Machine-learning estimates, not calculations

| compound | symmetry | case | functional | result |
|---|---|---|---|---|
| 2H-tungsten diselenide | P6₃/mmc, hexagonal | vacancy–Ge defect pair (V_W–Ge_W) | surrogate HSE | Eb ((Ge_W-V_W)′′′ formed from Ge_W′′ + V_W′, isolated defects minus complex) -0.12 eV |
| zinc oxide (ZnO) | - | Sn–Ca defect pair (Sn_Zn–Ca_Zn) | ML-HSE | Eb (Fermi energy at the valence band edge, isolated defects minus complex) 0.08 eV |
| Cu2O | Pn-3m | F on O's site next to I on O's site | estimated HSE | Eb (Fermi energy at the valence band edge, isolated defects minus complex) -0.2 eV |
| c-boron nitride | - | Mn–Zr defect pair (Mnᵢ–Zr_B) | ML-estimated HSE | Eb ((Zr_B-Mnᵢ)• formed from Zr_B• + Mnᵢ×, isolated defects minus complex) 1.23 eV |